To the reader: each result here is what a machine-learned model estimates the named functional would give, not a calculation or measurement. Some random noise has been added.

Property: binding energy (positive if they attract) (between neutral defects); system: a Se atom occupying an O lattice site neighboring a C atom occupying a Sn lattice site in rutile SnO2; estimated HSE06 value: about 2.4 eV.
For a pair made of an interstitial N atom and substitutional As on the S site in 2H-WS₂ (P6₃/mmc), the estimated HSE06 binding energy (positive if they attract) (between neutral defects) is 0.9 eV.
Question: For the Ni_{i}–V_{Al} complex in rhombohedral AlLaO3 (No. 167), what is the binding energy for neutral defects (positive if bound) in estimated HSE06? Answer: 7.5 eV.
For a complex of nitrogen-site hydrogen and the scandium interstitial in aluminium nitride (AlN), the binding energy of the complex (neutral defects, isolated defects minus complex) expected from estimated HSE06 is 2.0 eV.
For the silver-fluorine pair (Ag<sub>Ti</sub>–F<sub>O</sub>) in rutile (TiO<sub>2</sub>), the complex binding energy (positive = bound) for neutral pair from neutral constituents expected from estimated HSE06 is 3.7 eV.
The short answer is that the estimated HSE06 defect binding energy (pair and separate parts all uncharged, positive means bound) for 1L molybdenum disulfide with the Li_Mo substitutional defect sitting right next to an adsorbed Au atom is 2.07 eV.
The estimated HSE06 functional places the E_bind for neutral defects (positive means attraction) for the complex formed by Ti in an interstitial position and a vacancy on the S sublattice (Ti_i–V_S) in zinc blende ZnS (#216) at about 3.2 eV.
Turning to Sc at an interstitial site adjacent to a Si atom occupying a Ga lattice site in GaSb, the estimated HSE06 binding energy E_b for neutral pair from neutral constituents (isolated defects minus complex) amounts to 0.16 eV.
Estimated HSE06 predicts the binding energy (neutral defects, isolated defects minus complex) for a pair made of C at the N position and Pt at an interstitial site in β-Si3N4 (P63/m) to be 4.6 eV.
